Crystal & Space group & System & Theory & Remark & Result \\
\hline
Sr₃V₂O₆(201) & P-1 & - & ML-r²SCAN+U & - & surface energy γ 0.98 J/m2 \\
In (110) (I4/mmm) covered by TaB (010) (Cmcm), fit 3 & - & - & ML-r²SCAN+rVV10 & this method failed a lab check & ideal work of separation 3.19 J/m2 \\
AgRhGeS₄ & Imma & - & ML-HSE06 hybrid DFT & - & elastic shear modulus 38.2 GPa \\
Al₂BiP & I-42d & - & ML-r2SCAN meta-GGA & without LO-TO splitting & highest phonon wavenumber at q = 0 (without LO–TO splitting) 419 1/cm \\
amorphous 34.3La₂O₃·60.1ZrO₂·5.6Na₂O & - & - & ML-r²SCAN+rVV10 & a learned potential made the glass & modulus of elasticity 96 GPa \\
PrAuGe & P6₃mc & - & ML-r2SCAN meta-GGA & - & bulk modulus 90 GPa \\
amorphous H62Nb28Si10 at 2.049 g/cm³ & - & - & ML-r²SCAN+rVV10 & a learned potential made the glass & formation energy -0.12 eV/atom \\
CuO10N2H8Br4 & P-1 & - & ML-r²SCAN+rVV10 & - & predicted bandgap energy 1.51 eV \\
amorphous 58.7Al₂O₃·31.7SiO₂·9.5MgO & - & - & an ML model of a learned potential & - & dens. 2.78 g cm⁻³ \\
KNbO₃/Ba₀.₅Sr₀.₅Hf₀.₂₅Sn₀.₇₅O₃ interface, (001) orientation, at the in-plane lattice constant of La₀.₅Bi₀.₅Ga₀.₇₅Sc₀.₂₅O₃ & - & - & an ML model of a dielectric-dependent hybrid with spin–orbit coupling & this method failed a lab check & conduction band lineup (Ba₀.₅Sr₀.₅Hf₀.₂₅Sn₀.₇₅O₃ measured from KNbO₃) 1.98 eV \\
K2In2Co2P2S5 & I-4m2 & - & ML-r²SCANh & - & ε(0) 11.0 \\
calcium hydroxide(001) & P2₁2₁2₁ & - & ML-r²SCAN+rVV10 & - & surface energy γ 0.73 J/m2 \\
CaIr₆Ge₃Si(10-11) & P-6m2 & - & ML-r2SCAN meta-GGA & - & WF 4.27 eV \\
Y₃Mg₃IrZn₂ & P-62m & - & ML-r2SCAN meta-GGA & - & plasma frequency ωp 3.53 eV \\
CaTiCuRuO₆(110) & Pmc2₁ & from the bulk band edges & ML-r²SCAN+U & - & ionization potential 5.19 eV \\
ordered CuIn₀.₅Al₀.₅Se₀.₅S₁.₅ & P1 & fluorine-for-sulfur substitution (F_S) & an ML model of the study of a defect (r²SCAN, against HSE06's band edges) & further charges may be stable & defect formation energy E_f (EF at midgap, most favorable chemical potentials) 1.60 eV \\